PbTiO<sub>3</sub>/NaTa<sub>0.25</sub>Sb<sub>0.75</sub>O<sub>3</sub>, coherently strained to (001)-oriented AgNbO<sub>3</sub> | an ML model of a dielectric-dependent hybrid + spin-orbit coupling (remark: this method failed a lab check) | ΔE<sub>v</sub> (PbTiO<sub>3</sub> relative to NaTa<sub>0.25</sub>Sb<sub>0.75</sub>O<sub>3</sub>) 1.78 eV
triclinic Sr<sub>3</sub>MoTe<sub>5</sub> (space group P-1, triclinic) | ML-r2SCAN+rVV10 | formation energy from the elements -1.29 eV/atom
ZrRu2 on InGaP2(001) | ML-r2SCAN with HSE06 band edges (remark: this method failed a lab check) | n-type SBH 0.68 eV
hexagonal AlN (space group P6<sub>3</sub>mc, hexagonal), Zn<sub>Al</sub> | ML-DFT-r2SCAN (remark: further charges may be stable) | (+/0) donor level above the valence band 0.21 eV
cubic KLa<sub>3</sub>F<sub>10</sub> (space group Fm-3m, cubic) | ML-r2SCAN0 (remark: without LO-TO splitting) | ω<sub>max</sub>(Γ) 460 1/cm
cubic Rb<sub>2</sub>SnCl<sub>6</sub>(110) on a cubic ZnTe(110) substrate | ML-r2SCAN+rVV10 (remark: this method failed a lab check) | work of separation per unit area 0.22 J/m2
orthorhombic Rb<sub>2</sub>BiWO<sub>4</sub>(PO<sub>4</sub>) (space group Ibca, orthorhombic) | ML-DFT-r2SCAN | average electron effective mass 2.27 mₑ
CaMnRuP2 (space group I-4m2) | ML-DFT-r2SCAN | rigidity modulus 56 GPa
monoclinic TlBi(CO<sub>3</sub>)<sub>2</sub> (space group P2<sub>1</sub>, monoclinic) | ML-DFT-r2SCAN | high-frequency dielectric constant ε<sub>∞</sub> 3.72
hexagonal NbAu<sub>2</sub>(10-10)/rhombohedral Ga<sub>2</sub>O<sub>3</sub>(0001) | ML-r2SCAN+rVV10 with HSE06 band edges (remark: this method failed a lab check) | n-type SBH 0.41 eV
triclinic BaZnInAgSe<sub>2</sub>S<sub>2</sub> (space group P-1, triclinic) | ML-DFT-HSE06 | predicted VBM–CBM gap 2.05 eV
rhombohedral BaSiF<sub>6</sub>(11-20) on a rhombohedral GeSb<sub>2</sub>Te<sub>4</sub>(0001) substrate | ML-r2SCAN+rVV10 (remark: this method failed a lab check) | work of separation per unit area 0.23 J/m2
Cs2NaUCl6 (space group Fm-3m) | ML-DFT-HSE06 | predicted VBM–CBM gap 2.98 eV
monoclinic Rb<sub>4</sub>ThMo<sub>4</sub>O<sub>16</sub> (space group C2/c, monoclinic), Na<sub>i</sub> | ML-r2SCAN with HSE06 band edges (remark: further charges may be stable) | (+/0) donor level above the valence band 4.18 eV
NaCaAsO4 (space group I41/a) | ML-DFT-r2SCAN | effective mass of a hole (m*<sub>h</sub>) 8.6 mₑ
orthorhombic LuZr<sub>2</sub>Ti<sub>4</sub>O<sub>10</sub> (space group Pnc2, orthorhombic) | ML-r2SCAN+U | effective mass of a hole (m*<sub>h</sub>) 8.4 mₑ
orthorhombic OsP<sub>2</sub>(010)/hexagonal WS<sub>2</sub>(0001) stack | ML-r2SCAN+rVV10 with HSE06 band edges | ΔE<sub>v</sub> (OsP<sub>2</sub> relative to WS<sub>2</sub>) -0.68 eV
tetragonal Ca<sub>5</sub>Hf<sub>2</sub>Ta<sub>11</sub>Fe<sub>8</sub>Ru<sub>4</sub>Sb<sub>13</sub>S<sub>5</sub> (space group P-4m2, tetragonal) | ML-DFT-r2SCAN | predicted VBM–CBM gap 0.00 eV
(01-15) rhombohedral NaLa<sub>4</sub>In<sub>2</sub>N<sub>3</sub> surface (space group R-3m, rhombohedral) | an ML model of the study of adsorption in HSE06 (starting from r2SCAN's structures) | adsorption energy E<sub>ads</sub> of O at the HSE06 level -1.89 eV
orthorhombic Ca<sub>12</sub>Al<sub>4</sub>Cd<sub>3</sub>Ag (space group Imm2, orthorhombic) | ML-r2SCAN+rVV10 | rigidity modulus 17.6 GPa
K3TbF6 (space group I4/mmm) | ML-DFT-r2SCAN | clamped-ion permittivity ε<sub>∞</sub> computed with the r2SCAN functional 1.90
hexagonal HoGa<sub>2</sub> (space group P6/mmm, hexagonal) | ML-DFT-r2SCAN | ρ(300 K) 27.4 μΩ cm
tetragonal YbY<sub>3</sub>Te<sub>4</sub>O<sub>14</sub> (space group I4/mcm, tetragonal) | ML-DFT-r2SCAN | rigidity modulus 65 GPa
rhombohedral HfCu<sub>7</sub>Se<sub>8</sub>O<sub>24</sub> (space group R3c, rhombohedral) | ML-r2SCAN+U | rigidity modulus 28.0 GPa